ML estimates for possibly hypothetical materials.

## In0.9375Ga0.0625As0.375P0.625/InP on InP(001)
ML-HSE06 + SOC results
remark: this method failed a lab check
electron barrier from In0.9375Ga0.0625As0.375P0.625 into InP: 0.18 eV

## interface of Ga0.8125Al0.1875As with Al0.75In0.25As (substrate: AlAs0.4375P0.5625(001))
ML-HSE06 + SOC results
remark: this method failed a lab check
electron barrier from Al0.1875Ga0.8125As into In0.25Al0.75As: -0.25 eV

## In0.5625Ga0.4375As0.6875Sb0.3125/In0.1875Al0.8125As0.25Sb0.75 on GaSb(110)
ML-HSE06 + SOC results
remark: this method failed a lab check
electron barrier from In0.5625Ga0.4375As0.6875Sb0.3125 into In0.1875Al0.8125As0.25Sb0.75: 1.23 eV

## interface of In0.5Al0.5As0.1875P0.8125 with Ga0.1875Al0.8125As (substrate: GaAs(001))
ML-HSE06 + SOC results
remark: this method failed a lab check
electron barrier from In0.5Al0.5As0.1875P0.8125 into Al0.8125Ga0.1875As: 0.03 eV

## interface of Ga0.6875In0.3125N with Zn0.9375Cd0.0625O (substrate: Cd0.0625Zn0.9375O(0001))
ML-HSE06 + SOC results
remark: this method failed a lab check
electron barrier from In0.3125Ga0.6875N into Cd0.0625Zn0.9375O: 0.28 eV

## interface of AlAs with Ga0.5625Al0.4375As (substrate: Si0.75Ge0.25(001))
ML-HSE06 + SOC results
remark: this method failed a lab check
electron barrier from AlAs into Al0.4375Ga0.5625As: 0.32 eV

## interface of Ga0.25In0.75As with In0.75Al0.25As0.375P0.625 (substrate: GaAs(001))
ML-HSE06 + SOC results
remark: this method failed a lab check
electron barrier from In0.75Ga0.25As into In0.75Al0.25As0.375P0.625: 0.58 eV

## interface of In0.25Ga0.75As0.625Sb0.375 with Ga0.9375In0.0625Sb (substrate: InP(001))
ML-HSE06 + SOC results
remark: this method failed a lab check
electron barrier from In0.25Ga0.75As0.625Sb0.375 into In0.0625Ga0.9375Sb: 0.54 eV

## Si0.125Ge0.875/MgS0.875Te0.125 on ZnTe(001)
ML-HSE06 + SOC results
remark: this method failed a lab check
electron barrier from Si0.125Ge0.875 into MgS0.875Te0.125: 1.00 eV

## interface of In0.125Ga0.875As0.5625Sb0.4375 with Al0.4375Ga0.5625As0.5625P0.4375 (substrate: GaAs0.375P0.625(110))
ML-HSE06 + SOC results
remark: this method failed a lab check
electron barrier from In0.125Ga0.875As0.5625Sb0.4375 into Al0.4375Ga0.5625As0.5625P0.4375: 0.34 eV

## Hg0.375Cd0.625Te/Hg0.375Cd0.625S0.25Te0.75 on CdTe(110)
ML-HSE06 + SOC results
remark: this method failed a lab check
electron barrier from Hg0.375Cd0.625Te into Hg0.375Cd0.625S0.25Te0.75: -0.31 eV

## interface of Ga0.5Al0.5N with Al0.8125In0.1875N (substrate: AlN(0001))
ML-HSE06 + SOC results
remark: this method failed a lab check
electron barrier from Al0.5Ga0.5N into In0.1875Al0.8125N: -0.41 eV

## interface of GaAs0.5625P0.3125Sb0.125 with MgS (substrate: GaAs(110))
ML-HSE06 + SOC results
remark: this method failed a lab check
electron barrier from GaAs0.5625P0.3125Sb0.125 into MgS: 0.44 eV

## interface of Ga0.5In0.5As with In0.8125Al0.1875As0.75P0.25 (substrate: InP(001))
ML-HSE06 + SOC results
remark: this method failed a lab check
electron barrier from In0.5Ga0.5As into In0.8125Al0.1875As0.75P0.25: 0.19 eV

## interface of Ga0.125Al0.875Sb with InAs (substrate: InP(001))
ML-HSE06 + SOC results
remark: this method failed a lab check
electron barrier from Al0.875Ga0.125Sb into InAs: -1.05 eV

## interface of In0.25Al0.1875Ga0.5625As with GaP0.8125As0.1875 (substrate: GaAs0.0625P0.9375(001))
ML-HSE06 + SOC results
remark: this method failed a lab check
electron barrier from In0.25Al0.1875Ga0.5625As into GaAs0.1875P0.8125: 0.28 eV